Formula	Space group	Case	Functional	E_ad of H using r²SCAN [eV]
Sc₃GaO₆	Ia3̄	(111) slab	ML-r²SCAN	0.10